These calculated values have been blurred a little, so none is exact.

Density functional theory with approximate HSE06 puts the binding energy (positive if they attract) (between neutral defects) for Mg on Ga's site next to S on O's site in β-Ga2O3 (C2/m) at about 0.95 eV.
The table lists the approximate r2SCAN transition level above valence band (+2/+1) for a defect pair of a substitutional chlorine impurity at the carbon site and a substitutional nitrogen impurity at the carbon site in 4H-silicon carbide as about 1.37 eV.
For Mo3Lu in contact with amorphous SiO2 (remark: a learned potential made the glass), the approximate r2SCAN unrelaxed work of separation is about 1.7 J/m².
Estimated hole barrier from the first layer into the second for Ge1−xSnx (x = 0.0625)/ZnxMg1−xS (x = 0.4375), pseudomorphic on GaAs(110) (approximate HSE06 with spin–orbit coupling): about 3.0 eV.
The approximate HSE06 value of the binding energy (positive if they attract) (between neutral defects) for Al on B's site next to Al on B's site in h-BN (P63/mmc) (remark: Al_B–Al_B(0) has rearranged away from the named sites) is 0.1 eV.
In this work, the segregation energy per defect for the rhodium Σ11(113) boundary hosting silicon in interstitial void no. 1 at the approximate r2SCAN level is about -0.3 eV.
With the approximate r2SCAN with HSE06 band edges functional, the hole barrier for the GaN(000-1)–VAu2 interface (remark: this method failed its lab check) works out to about 1.9 eV.
For a defect pair of a substitutional aluminum impurity at the hafnium site and a substitutional calcium impurity at the hafnium site in baddeleyite-type hafnium oxide (remark: the host may rearrange around Al_Hf–Ca_Hf(0); the host may rearrange around Ca_Hf(0)), the binding energy (positive if they attract) (Al_Hf(0) + Ca_Hf(0) → Al_Hf–Ca_Hf(0)) at the approximate r2SCAN level of theory is 1.35 eV.
In the case of a defect pair of a substitutional yttrium impurity at the aluminum site and a substitutional zirconium impurity at the aluminum site in 2H-aluminum nitride, the binding energy (positive if they attract) (Fermi level at the valence band's top) from approximate HSE06 is about 0.01 eV.
